# ML estimates for possibly hypothetical materials (not first-principles results)

crystal; space group; case; theory; mean lattice thermal conductivity with one isotope of each element at 300 K by the Boltzmann equation in r2SCAN [W/(m K)]
Mo4Er2CeCa2S11; C2/m; temperature: 300; ML-r2SCAN+rVV10; 2.72